Machine-learning estimates, not calculations

monoclinic hafnium oxide, v$_{\mathrm{O}}$-Fe$_{\mathrm{Hf}}$ by ML-predicted DFT-HSE06 => association energy for (Fe$_{\mathrm{Hf}}$–v$_{\mathrm{O}}$)′′ formed from Fe$_{\mathrm{Hf}}$′′ + v$_{\mathrm{O}}^{×}$ (positive means attraction) 0.61 eV
monoclinic ZrO2 [P21/c], Cd on Zr's site next to F on O's site by estimated DFT-HSE06 => association energy for (Cd$_{\mathrm{Zr}}$–F$_{\mathrm{O}}$)′ formed from Cd$_{\mathrm{Zr}}$′′ + F$_{\mathrm{O}}^{•}$ (positive means attraction) 0.86 eV
HfZrO4 [Pc], C on O's site next to Ta on Zr's site, an ordered alloy by surrogate DFT-HSE06 => association energy for (C$_{\mathrm{O}}$–Ta$_{\mathrm{Zr}}$)′′′′′ formed from C$_{\mathrm{O}}$′′ + Ta$_{\mathrm{Zr}}$′′′ (positive means attraction) -0.32 eV
alpha-quartz silica, K$_{\mathrm{i}}$-K$_{\mathrm{i}}$ by ML-estimated DFT-HSE06 => association energy for E$_{F}$ at midgap (positive means attraction) -0.95 eV
bixbyite indium oxide, F$_{\mathrm{i}}$-Ca$_{\mathrm{In}}$ by ML-DFT-HSE06 => association energy for neutral pair from neutral constituents (positive means attraction) 0.84 eV
zinc-blende InP [F-43m], Hf on In's site next to interstitial Be by ML-DFT-HSE06 => association energy for (Hf$_{\mathrm{In}}$–Be$_{\mathrm{i}}$)$^{•}$ formed from Hf$_{\mathrm{In}}^{•}$ + Be$_{\mathrm{i}}^{×}$ (positive means attraction) 0.3 eV
diamond cubic silicon [Fd$\bar{3}$m, no. 227], Te$_{\mathrm{Si}}$-O$_{\mathrm{Si}}$ by ML-DFT-HSE06 => association energy for E$_{F}$ at the VBM (positive means attraction) 1.15 eV
hexagonal gallium nitride, v$_{\mathrm{Ga}}$-Se$_{\mathrm{N}}$ by surrogate DFT-HSE06 => association energy for (Se$_{\mathrm{N}}$–v$_{\mathrm{Ga}}$)′′ formed from Se$_{\mathrm{N}}^{•}$ + v$_{\mathrm{Ga}}$′′′ (positive means attraction) 3.13 eV
diamond-cubic Ge [Fd-3m], Si on Ge's site next to interstitial Cu by surrogate DFT-HSE06 => association energy for (Si$_{\mathrm{Ge}}$–Cu$_{\mathrm{i}}$)$^{•}$ formed from Si$_{\mathrm{Ge}}^{×}$ + Cu$_{\mathrm{i}}^{•}$ (positive means attraction) 0.04 eV
α-alumina [R$\bar{3}$c, no. 167], In$_{\mathrm{Al}}$-Ge$_{\mathrm{Al}}$ by surrogate DFT-HSE06 => association energy for E$_{F}$ at the CBM (positive means attraction) -0.33 eV
argutite (germanium dioxide), Ta$_{\mathrm{Ge}}$-Li$_{\mathrm{Ge}}$ by estimated DFT-HSE06 => association energy for (Li$_{\mathrm{Ge}}$–Ta$_{\mathrm{Ge}}$)′ formed from Li$_{\mathrm{Ge}}$′′ + Ta$_{\mathrm{Ge}}^{•}$ (positive means attraction) 1.44 eV
beta-silicon nitride [P6$_{3}$/m, no. 176], S$_{\mathrm{N}}$-Al$_{\mathrm{Si}}$ by surrogate DFT-HSE06 => association energy for (Al$_{\mathrm{Si}}$–S$_{\mathrm{N}}$)$^{•}$ formed from Al$_{\mathrm{Si}}^{×}$ + S$_{\mathrm{N}}^{•}$ (positive means attraction) 0.43 eV
4H-silicon carbide, Ta$_{\mathrm{C}}$-Be$_{\mathrm{Si}}$ by ML-predicted DFT-HSE06 => association energy for (Be$_{\mathrm{Si}}$–Ta$_{\mathrm{C}}$)′ formed from Be$_{\mathrm{Si}}$′′ + Ta$_{\mathrm{C}}^{•}$ (positive means attraction) 2.44 eV
β-gallium oxide [C2/m, no. 12], N$_{\mathrm{i}}$-Fe$_{\mathrm{Ga}}$ by ML-DFT-HSE06 => association energy for neutral pair from neutral constituents (positive means attraction) 0.28 eV
tetragonal tin monoxide, Mg$_{\mathrm{Sn}}$-Mg$_{\mathrm{Sn}}$ by ML-estimated DFT-HSE06 => association energy for (Mg$_{\mathrm{Sn}}$–Mg$_{\mathrm{Sn}}$)′′ formed from Mg$_{\mathrm{Sn}}$′′ + Mg$_{\mathrm{Sn}}^{×}$ (positive means attraction) 0.26 eV
C [Fd-3m], interstitial Na next to interstitial Na by ML-estimated DFT-HSE06 => association energy for neutral pair from neutral constituents (positive means attraction) 0.79 eV
wurtzite aluminum nitride [P6$_{3}$mc, no. 186], Na$_{\mathrm{i}}$-As$_{\mathrm{N}}$ by ML-estimated DFT-HSE06 => association energy for (As$_{\mathrm{N}}$–Na$_{\mathrm{i}}$)$^{•}$ formed from As$_{\mathrm{N}}^{×}$ + Na$_{\mathrm{i}}^{•}$ (positive means attraction) 0.22 eV
B1 magnesium oxide, Fe$_{\mathrm{i}}$-Co$_{\mathrm{i}}$ by ML-estimated DFT-HSE06 => association energy for (Co$_{\mathrm{i}}$–Fe$_{\mathrm{i}}$)$^{••}$ formed from Co$_{\mathrm{i}}^{•}$ + Fe$_{\mathrm{i}}^{•}$ (positive means attraction) -0.14 eV
IGZO (InGaZnO$_{4}$) [P2/m, no. 10], W$_{\mathrm{In}}$-Ag$_{\mathrm{Ga}}$, modeled as an ordered alloy by ML-predicted DFT-HSE06 => association energy for neutral pair from neutral constituents (positive means attraction) 4.6 eV
HfSiO4 [I41/amd], Cd on Si's site next to P on Hf's site by ML-predicted DFT-HSE06 => association energy for (Cd$_{\mathrm{Si}}$–P$_{\mathrm{Hf}}$)$^{••}$ formed from Cd$_{\mathrm{Si}}^{•}$ + P$_{\mathrm{Hf}}^{•}$ (positive means attraction) 0.95 eV
gallium antimonide-I, C$_{\mathrm{Sb}}$-B$_{\mathrm{Ga}}$ by ML-estimated DFT-HSE06 => association energy for E$_{F}$ at the VBM (positive means attraction) -0.54 eV
zirconium silicate (ZrSiO$_{4}$) [I4$_{1}$/amd, no. 141], Cl$_{\mathrm{i}}$-Nb$_{\mathrm{Si}}$ by ML-predicted DFT-HSE06 => association energy for (Nb$_{\mathrm{Si}}$–Cl$_{\mathrm{i}}$)$^{×}$ formed from Nb$_{\mathrm{Si}}^{•}$ + Cl$_{\mathrm{i}}$′ (positive means attraction) 1.34 eV
rutile tin dioxide, Ni$_{\mathrm{Sn}}$-Ga$_{\mathrm{Sn}}$ by surrogate DFT-HSE06 => association energy for (Ga$_{\mathrm{Sn}}$–Ni$_{\mathrm{Sn}}$)′′′ formed from Ga$_{\mathrm{Sn}}$′ + Ni$_{\mathrm{Sn}}$′′ (positive means attraction) -0.68 eV
C-type yttrium oxide, C$_{\mathrm{i}}$-Ge$_{\mathrm{Y}}$ by ML-predicted DFT-HSE06 => association energy for (Ge$_{\mathrm{Y}}$–C$_{\mathrm{i}}$)′′′ formed from Ge$_{\mathrm{Y}}$′ + C$_{\mathrm{i}}$′′ (positive means attraction) 0.79 eV